Estimates for ideal, clean interfaces

YB₁₂(111) on top of Sr₃P₂O₈(0001) was studied in ML-estimated r²SCAN+rVV10 (remark: this method failed a lab check: work of separation), where its work of separation W_sep equals 0.52 J/m².
Within ML-estimated r²SCAN+rVV10, Nb₃Sn(110) on top of ZrW₂(110) is found to have a work of separation W_sep of 6.75 J/m².
Within ML-estimated r²SCAN+rVV10, ThGe(100) on top of BaZnF₄(010) (remark: this method failed a lab check: work of separation) is found to have a work of separation W_sep of 0.85 J/m².
Within ML-estimated r²SCAN+rVV10, NiB(111) on top of YVO₄(110) (remark: this method failed a lab check: work of separation) is found to have a work of separation W_sep of 0.91 J/m².
Within ML-estimated r²SCAN+rVV10, RbLaS₂(0001) on top of Rb₂PbCl₆(111) is found to have a work of separation W_sep of 0.42 J/m².
Fm-3m InTe(111) on P63/mcm Hf5Ge3(0001) was studied in ML-estimated r²SCAN+rVV10, where its work of separation W_sep equals 2.89 J/m².
Within ML-estimated r²SCAN+rVV10, Pbcn BiVO4(010) on P63mc AlN(10-10) is found to have a work of separation W_sep of 2.04 J/m².
Ca₂Sn(001) on top of tetragonal ZrO₂(001) was studied in ML-estimated r²SCAN+rVV10, where its work of separation W_sep equals 1.18 J/m².
Within ML-estimated r²SCAN+rVV10, hexagonal NbN(10-10) on top of IrGe(011) is found to have a work of separation W_sep of 1.14 J/m².
P63/mmc NiAs(10-10) on P21/m ZrS3(001) was studied in ML-estimated r²SCAN+rVV10 (remark: this method failed a lab check: work of separation), where its work of separation W_sep equals 0.3 J/m².
Within ML-estimated r²SCAN+rVV10, Ta₃AlC₂(0001) on top of CaZn₂As₂(0001) (remark: this method failed a lab check: work of separation) is found to have a work of separation W_sep of 2.5 J/m².
IrO₂(100) on top of CsCuO(110) was studied in ML-estimated r²SCAN+rVV10 (remark: this method failed a lab check: work of separation), where its work of separation W_sep equals 0.97 J/m².
Cu(110) on top of CuCl(110) was studied in ML-estimated r²SCAN+rVV10 (remark: this method failed a lab check: work of separation), where its work of separation W_sep equals 1.49 J/m².
Within ML-estimated r²SCAN+rVV10, LaPd₃(110) on top of Co₂Si(100) is found to have a work of separation W_sep of 3.64 J/m².
P6/mmm NbAu2(10-10) on P63/mmc Tl(10-10) was studied in ML-estimated r²SCAN+rVV10, where its work of separation W_sep equals 2.24 J/m².
Within ML-estimated r²SCAN+rVV10, FeAl₆(001) on top of Ir₄Si₅(10-1) is found to have a work of separation W_sep of 2.86 J/m².